Properties predicted by machine learning for real and hypothetical materials:

ML-r2SCAN+rVV10 with HSE06 band edges run on ScSbO₃ (space group Pnma, No. 62), V_O center, in the growth that favours it most (remark: further charges may be stable) finished: ΔHf (EF = E_VBM + Eg/2) = 2.41 eV
ML-HSE06 run on SnH₁₀C₁₁S₂F₁₀ (space group P1̄, No. 2) finished: estimated E_gap = 3.96 eV
ML-HSE06 run on silver tetrathiophosphate (space group Pmn2₁, No. 31), Mg_S center (remark: further charges may be stable) finished: (0/+1) charge transition level above the VBM = 1.08 eV
ML-r²SCAN run on potassium dioxide (space group I4̄2d, No. 122) finished: E_form = -0.87 eV atom⁻¹
ML-r²SCAN run on Ba₁₃Pa₂Ga₃C₃N₁₉ (space group P2₁/m, No. 11) finished: effective mass of holes = 3.5 m0
ML-r2SCAN+rVV10 run on Sb₂S₃(101) grown on Sr₂Nb₅O₉(001) (remark: this method failed a lab check) finished: work of separation = 1.10 J/m^2
ML-r²SCAN run on Ag₅TaO₅(010) surface (space group C2/m, No. 12) finished: IP = 5.50 eV
ML-PBEsol run on Pd₃Ag₄Au (space group Immm, No. 71) finished: shear modulus μ = 45.3 GPa
ML-r2SCAN and r2SCAN+rVV10 run on ordered Mg₀.₅Hg₀.₅Se₀.₂₅S₀.₇₅ (space group Pm, No. 6) finished: static dielectric constant κ = 11.8
an ML model of the study of a defect (r2SCAN+rVV10, against HSE06's band edges, with one trapped carrier's self-interaction removed) run on Sr₃Se₂Cl₂ (space group R3̄m, No. 166), Ba_Sr center (remark: further charges may be stable) finished: formation energy of the defect with the Fermi level at mid-gap, under growth conditions that favour it = 0.38 eV
ML-r2SCAN+U run on Sr₄FeSbO₈ (space group Cmmm, No. 65) finished: effective mass of holes = 4.0 m0
ML-r2SCAN+rVV10 run on Ca2AgZn (space group R3) finished: B0 = 36.7 GPa
ML-r2SCAN, quasi-harmonic to first order run on KBa3Nd3Si6O20 (space group Ama2) finished: mean linear thermal expansion coefficient at 300 K from r2SCAN = 8.0 ppm/K
ML-HSE06 run on amorphous Si47Ta41Sc12 oxide (remark: a learned potential made the glass) finished: estimated energy gap including band tails = 5.07 eV
ML-r2SCAN+U run on CsTl2UI6 (space group R3) finished: estimated E_gap = 2.37 eV
ML-r2SCAN+rVV10 run on LiH(100) grown on YTaO₄(001) (remark: this method failed a lab check) finished: work of separation = 0.94 J/m^2